# Learned estimates of DFT results for possibly hypothetical materials (not first-principles results)

Compound & Symmetry & Theory & Remark & Result \\
\hline
SiO(SeO3) & C2/m & ML-r2SCAN+rVV10 & - & estimated volume deformation potential of the band gap a$_V$ -0.04 eV \\
Na$_3$Be$_2$ZnP$_3$ (sodium beryllium zinc phosphide) & Cmcm, #63 & ML-r2SCAN + spin-orbit coupling & - & r²SCAN bandgap including SOC 1.66 eV \\
Sr$_2$SnSe$_4$ (strontium tin selenide) & P2$_1$/c, #14 & ML-r2SCAN + spin-orbit coupling & - & linear-in-k valence-band spin-splitting parameter 0.0000 eV Å \\
PuSi$_6$Pt$_{12}$ & P4/mmm, #123 & ML-r²SCAN & - & solar absorptance α$_s$ (opaque) 45.1 % \\
Y$_2$MoN$_4$ (yttrium molybdenum nitride) & Cmmm, #65 & ML-r²SCAN & - & density ρ 5.33 g/cm^3 \\
Ti2S3 & P21/m & ML-r²SCAN & - & volume-normalized absorption cross section of a small nanosphere in water (400–700 nm) 13.1 μm²/μm³ \\
Ni$_3$Sn$_4$(001) contact on thallium(I) oxide (0001) & - & ML-r2SCAN+rVV10 with HSE06 band edges & this method failed a lab check & Schottky barrier to the valence band 1.04 eV \\
Zr$_3$CBiN & Fmm2, #42 & ML-r²SCAN & - & total magnetic moment per atom 0.000 Bohr magnetons per atom \\
CuSrMnTe3 & P21/m & ML-r2SCAN+rVV10 & - & density ρ 5.99 g/cm^3 \\
Ba$_2$AgSi$_6$ (barium silver silicide) & P$\bar{3}$m1, #164 & ML-r²SCAN & - & Debye temperature T$_D$ 337 K \\
Al$_3$Cu$_2$Si$_9$O$_4$ & C2/m, #12 & ML-r²SCAN & - & interband imaginary permittivity ε″ at 1.25 eV 4.19 \\
intermetallic SnMn$_3$Pt$_{12}$ & P4/mmm, #123 & ML-r²SCAN & - & saturation magnetization 0.688 T \\